Approximate values from a learned model for real and hypothetical materials.

Compound & Space group & Functional & Remark & Highest Γ-point phonon frequency [cm^-1] \\
\hline
TlF & Pbcm & ML-r2SCAN+rVV10 & without LO-TO splitting & 252 \\
KCO2N5 & P21/c & ML-DFT (r2SCAN) & without LO-TO splitting & 1690 \\
KRb₂La₆Cu₉S₁₅ & Cmcm & ML-DFT (r2SCAN) & without LO-TO splitting & 347 \\
TaIn₇Te₄Se₆ & Amm2 & ML-r2SCAN+rVV10 & without LO-TO splitting & 252 \\
InNbO3 & P21/c & ML-DFT (r2SCAN) & without LO-TO splitting & 800 \\
In₃YP₄ & P4̄3m & ML-HSEsol & without LO-TO splitting & 339 \\
ordered Mg₀.₇₅Zn₀.₂₅Se & P4̄3m & ML-DFT (r2SCAN) & without LO-TO splitting & 301 \\
Fe₃(C₂O₄)(SeO₃)₂ & C2/m & ML-r2SCAN+U & without LO-TO splitting & 1600 \\